Estimates for ideal, clean interfaces

In(101)/O-ended PtCoO$_2$(0001) stack | estimated r2SCAN+rVV10 (remark: this method has passed no lab check, and failed one on pairs that react) | ideal work of separation (W$_{sep}$) 2.79 J/m2
Sr$_3$SnO(100) deposited on Cu$_2$GeTe$_3$(010) | estimated r2SCAN+rVV10 | separation work 1.64 J/m2
Be(0001) deposited on RbYS$_2$(10$\bar{1}$4) | estimated r2SCAN+rVV10 (remark: this method failed a lab check: work of separation) | separation work 0.6 J/m2
ThP(100) deposited on ZnSb$_2$O$_6$(100) | estimated r2SCAN+rVV10 (remark: this method failed a lab check: work of separation) | separation work 3.1 J/m2
Pt$_2$Si$_3$(0001) deposited on Ni(110) | estimated r2SCAN+rVV10 | separation work 4.43 J/m2
ZnGeO$_3$(0001) deposited on RbHoSe$_2$(0001) | estimated r2SCAN+rVV10 | separation work 0.43 J/m2
I4/mmm WSi2(001) on Cmcm TiSi2(010) | estimated r2SCAN+rVV10 | separation work 3.54 J/m2
Th(100) deposited on NaF(100) | estimated r2SCAN+rVV10 (remark: this method failed a lab check: work of separation) | separation work 0.36 J/m2
TlInS$_2$(10$\bar{1}$2) deposited on MoO$_3$(100) | estimated r2SCAN+rVV10 | separation work 0.32 J/m2
Cu$_2$SnTe$_3$(010) deposited on BaSe$_3$(100) | estimated r2SCAN+rVV10 (remark: this method failed a lab check: work of separation) | separation work 0.34 J/m2
Ni$_3$P(110) deposited on Sb$_2$Te(0001) | estimated r2SCAN+rVV10 | separation work 1.18 J/m2
Al(111) deposited on Ni$_3$P(101) | estimated r2SCAN+rVV10 | separation work 3.29 J/m2
Er(10$\bar{1}$0) deposited on NaH(100) | estimated r2SCAN+rVV10 (remark: this method failed a lab check: work of separation) | separation work 0.81 J/m2
Fm-3m LaSe(100) on P42/mcm AgTaF6(001) | estimated r2SCAN+rVV10 (remark: this method failed a lab check: work of separation) | separation work 1.17 J/m2
Ru$_5$Si$_3$(100) deposited on Ca$_2$Sn(001) | estimated r2SCAN+rVV10 (remark: this method failed a lab check: work of separation) | separation work 2.55 J/m2
Pa(110) deposited on SiGe(110) | estimated r2SCAN+rVV10 (remark: this method failed a lab check: work of separation) | separation work 2.99 J/m2